Estimates for ideal, clean interfaces

tetragonal PdS (110) on half-Heusler YPtSb (110) by estimated r2SCAN+rVV10 => work of separation per unit area 1.8 J m-2
Cmcm YSi(001) on Fm-3m Al(111) by estimated r2SCAN+rVV10 => work of separation per unit area 1.7 J m-2
MAX-phase V2GaC (0001) on rhombohedral B6P (0001) by estimated r2SCAN+rVV10 (remark: this method failed a lab check: work of separation) => work of separation per unit area 5.4 J m-2
hcp Lu (0001) on C15 HfMo2 (111) by estimated r2SCAN+rVV10 => work of separation per unit area 4 J m-2
rhombohedral BaSiF6 (11-20) on cubic Na2Se (111) by estimated r2SCAN+rVV10 => work of separation per unit area 0.3 J m-2
cubic RbCaF3 (100) on cubic SrTiO3 (100) by estimated r2SCAN+rVV10 => work of separation per unit area 1.1 J m-2
fluorite-type NiSi2 (111) on rhombohedral Al4C3 (0001) by estimated r2SCAN+rVV10 (remark: this method failed a lab check: work of separation) => work of separation per unit area 1 J m-2
MAX-phase Zr2InN (0001) on trigonal Ag2F (01-11) by estimated r2SCAN+rVV10 => work of separation per unit area 3.7 J m-2
cubic Si (100) on tetragonal AlInP2 (112) [zincblende (110)] by estimated r2SCAN+rVV10 => work of separation per unit area 1.5 J m-2
orthorhombic Ni2Ge (001) on cubic TiC (100) by estimated r2SCAN+rVV10 => work of separation per unit area 3 J m-2
tetragonal FePt (101) on hexagonal SrPd5 (11-21) by estimated r2SCAN+rVV10 => work of separation per unit area 2.9 J m-2
Pm-3m TmAu(100) on R-3c IrF3(10-14) by estimated r2SCAN+rVV10 (remark: this method failed a lab check: work of separation) => work of separation per unit area 5.2 J m-2
orthorhombic Fe3Al2Si4 (001) on hcp Er (0001) by estimated r2SCAN+rVV10 => work of separation per unit area 3.8 J m-2
rhombohedral RbTmS2 (10-14) on cubic TiPtSn (110) by estimated r2SCAN+rVV10 => work of separation per unit area 1.3 J m-2
L10 MnPt (101) on β-Ta2N (11-2-1) by estimated r2SCAN+rVV10 => work of separation per unit area 3.8 J m-2
δ-NbN (100) on hexagonal AuSn (10-11) by estimated r2SCAN+rVV10 => work of separation per unit area 1.6 J m-2
B2 HoRh (110) on MoSi2-type TaNi2 (112) by estimated r2SCAN+rVV10 => work of separation per unit area 3.5 J m-2
L21 Co2FeAl (110) on cubic Mg2Ge (110) by estimated r2SCAN+rVV10 (remark: this method failed a lab check: work of separation) => work of separation per unit area 2.3 J m-2
monoclinic MoO2 (010) on tetragonal TiGa3 (101) by estimated r2SCAN+rVV10 => work of separation per unit area 2 J m-2
cubic SrO (100) on cubic Rb2SnCl6 (100) by estimated r2SCAN+rVV10 => work of separation per unit area 0.2 J m-2
hexagonal GaN (10-10) on orthorhombic Sr2Si (100) by estimated r2SCAN+rVV10 => work of separation per unit area 1.6 J m-2
MAX-phase Zr2InN (0001) on L12 HfIr3 (110) by estimated r2SCAN+rVV10 => work of separation per unit area 5.5 J m-2
Ir(111) on Nb-ended Nb2AlC(0001) (211 MAX structure) by estimated r2SCAN+rVV10 (remark: this method has passed no lab check, and failed one on pairs that react) => interface separation energy 6.2 J m-2
Pm-3m FeNi3(110) on P-1 Mg2V2O7(010) by estimated r2SCAN+rVV10 (remark: this method failed a lab check: work of separation) => work of separation per unit area 1.6 J m-2